Estimates, from a fitted model

For each compound: ML-estimated volume per atom [Å^3]; ML-estimated Debye temperature [K]; ML-estimated bulk modulus [GPa]
K₂Si₂.₄Hf₀.₆SnO₉ = 14.07 466 79
Cs₄Na₂CuSi₂O₈ = 18.03 266 44
CdN4F2O6 [Pnma] = 13.80 221 17
RbErF₄ [Fm3̄m, #225] = 17.30 272 47
Ca₆Y₄HfSi₂O₁₈ = 13.60 506 130
C₇H₄NFO₂ = 10.42 296 13
C8H4F2INS = 13.52 199 10
YSc₄Cu₃O₁₂ = 10.74 553 170
TaHgSe2 = 23.0 142 48
Ba₂Eu₂ZnCO₈ = 14.29 331 100
FeCu8H12C6Br9O8 [P2/c] = 15.94 191 18
Dy₂FeGe₂ = 20.0 307 100
BaTm₆Ti₇O₂₄ = 11.79 506 190
CdLa₂NiS₅ = 21.7 273 70
Cs₂Hg₆Se₇ = 30.9 129 30
MnH₇C₂Cl₂O₂F = 11.77 275 17
Rb2ZrMo2F18 = 16.02 206 15
InH₉Br₃N₃ [P1̄, #2] = 13.64 227 17
In₂Ge₃O₉ [P6₃/m, #176] = 13.26 393 90
KYP₂Se₆ = 27.0 172 23
Mg₄CeMn₃O₁₂ = 10.31 600 160
Eu₃ReS₇ = 21.6 256 73
HfRb₂Se₃ [P2₁/m, #11] = 33.7 145 20
Cs₂SbS₁.₄₃Se₀.₅₇I₃ = 41.0 112 12